Estimates for ideal, clean interfaces

Pt3Sn(111) on MoB2(10−14) (rhombohedral MoB2 structure) by ML-predicted r2SCAN+rVV10 (remark: this method has passed no lab check, and failed one on pairs that react) => reversible work per unit area to separate the interface into two free surfaces 3.45 J/m2
Hf5Ge3(10-10) (P6_3/mcm) on a Zr3Te(100) (I-4) substrate by ML-predicted r2SCAN+rVV10 => work per unit area to separate the interface into two free surfaces 3.17 J/m2
LaYO3(100) (Pnma) on a RhF3(10-14) (R-3c) substrate by ML-predicted r2SCAN+rVV10 => work per unit area to separate the interface into two free surfaces 2.81 J/m2
Mo5Ge3(110) (I4/mcm) on a TmAu(110) (Pm-3m) substrate by ML-predicted r2SCAN+rVV10 => work per unit area to separate the interface into two free surfaces 2.92 J/m2
Zr3Ge(100) (P4_2/n) on an AlInN2(100) (Pmc2_1) [wurtzite (11-20)] substrate by ML-predicted r2SCAN+rVV10 (remark: this method failed a lab check: work of separation) => work per unit area to separate the interface into two free surfaces 3.8 J/m2
Mo2C(101) (Pbcn) on a DyH2(111) (Fm-3m) substrate by ML-predicted r2SCAN+rVV10 => work per unit area to separate the interface into two free surfaces 2.83 J/m2
Si2CN4(100) (Aea2) on a CdO(100) (Fm-3m) substrate by ML-predicted r2SCAN+rVV10 => work per unit area to separate the interface into two free surfaces 1.94 J/m2
LiTl(110) (Pm-3m) on a CuInSe2(101) (I-42d) substrate by ML-predicted r2SCAN+rVV10 (remark: this method failed a lab check: work of separation) => work per unit area to separate the interface into two free surfaces 1.09 J/m2